compound; space group; method; bulk modulus [GPa]
tetragonal Os₆MnGa; P4/mmm, #123; ML-DFT (r2SCAN); 308
monoclinic Li₂MoTe₃; C2/m, #12; ML-DFT (r2SCAN); 33.9
tetragonal Sr₆Ca₄Zn₁₅As₁₀O₁₀; I4/mmm, #139; ML-DFT (r2SCAN); 78
orthorhombic LaLuWB₆; Pbam, #55; ML-DFT (r2SCAN); 196
MgHfPdCu; F-43m; ML-DFT (r2SCAN); 124
monoclinic MgZnGa₃; P2₁/m, #11; ML-DFT-PBEsol; 61
monoclinic Li₃YPd₄; P2₁/m, #11; ML-DFT (r2SCAN); 77
cubic Pd₂ZrSc; Fm3̄m, #225; ML-DFT-PBEsol; 143